Machine-learning estimates for known or invented materials (not calculations).

With ML-DFT-r2SCAN, we obtain for Ta₂C deposited on CdSe (0001) an interface energy of 0.63 J/m².

With an ML model of the study of a defect (r²SCAN, against HSE06's band edges), we obtain for Sn_O in tetragonal Tl₄UO₅ (space group I4/m, No. 87) (remark: further charges may be stable) a defect formation enthalpy at mid-gap E_F under the growth conditions most favourable to the defect of 3.97 eV.

Calculations on C_Sb in cubic Y₃Au₃Sb₄ (space group I4̄3d, No. 220) with ML-DFT-HSE06 (remark: further charges may be stable) yield an ε(1−/0) − E_v of 0.33 eV.

With ML-RPBE, we obtain for tetragonal Ti₅Fe₄Cu(001) (space group P4/mmm, No. 123) an E_ads of CO (RPBE) of -2.94 eV.

With ML-r²SCAN+rVV10, we obtain for a-(Al₂O₃)₀.₃₃₈(TiO₂)₀.₅₆₁(La₂O₃)₀.₁₀₁ (remark: a learned potential made the glass) a ΔE_form of -3.36 eV/atom.

Calculations on triclinic Ta₅Tl₃Ag₂O₁₅ (space group P1, No. 1) with ML-r²SCANh yield an optical permittivity ε_opt of 5.37.

With ML-DFT-r2SCAN, we obtain for hexagonal NaLa₃SiS₇ (space group P6₃, No. 173) an optical permittivity ε_opt of 6.03.

Calculations on monolayer BiOI on In(001) with ML-r²SCAN+rVV10 with HSE06 band edges (remark: this method failed a lab check) yield a barrier height Φ_Bn of -0.42 eV.